Approximate values from a learned model for possibly hypothetical materials (not first-principles results).

We ran ML-r2SCAN shifted to the HSE06 gap on Hf2Sc12Ag12Se3S25 (I4/mmm, No. 139) and found that its estimated onset above band gap is 0.474 eV.

When TlNaCoBr4 (P21/m) is calculated with ML-r2SCAN+U+rVV10 shifted to the HSE06 gap, the estimated onset above band gap is 0.106 eV.

When Sr3CdH4S4IBr3 (P-1, No. 2) is calculated with ML-r2SCAN+rVV10 shifted to the HSE06 gap, the estimated onset above band gap is 0.208 eV.

When BaZrN2 (Cmce, No. 64) is calculated with ML-r2SCAN shifted to the HSE06 gap, the estimated onset above band gap is 0.109 eV.

When SrRh2Si2O8 (P21/c) is calculated with ML-r2SCAN shifted to the HSE06 gap, the estimated onset above band gap is 0.100 eV.

We ran ML-r2SCAN shifted to the HSE06 gap on In4SnS8 (R3m) and found that its estimated onset above band gap is 0.513 eV.

When Sb2HgCoTe2Se2 (C2, No. 5) is calculated with ML-r2SCAN+rVV10 shifted to the HSE06 gap, the estimated onset above band gap is 0.259 eV.

We ran ML-r2SCAN shifted to the HSE06 gap + spin-orbit coupling on SrAuO2 (R-3m, No. 166) and found that its estimated onset above band gap is 0.233 eV.

We ran ML-r2SCAN shifted to the HSE06 gap on Sr2Ag2TeSF2 (P4mm) and found that its estimated onset above band gap is 0.058 eV.

We ran ML-r2SCAN+rVV10 shifted to the HSE06 gap on Hf14H18CoN12O8 (P-1, No. 2) and found that its estimated onset above band gap is 0.323 eV.

When NaBi3S5 (P1) is calculated with ML-r2SCAN+rVV10 shifted to the HSE06 gap, the estimated onset above band gap is 0.219 eV.

When C19H13ClRu2 (P-1, No. 2) is calculated with ML-r2SCAN+rVV10 shifted to the HSE06 gap, the estimated onset above band gap is 0.050 eV.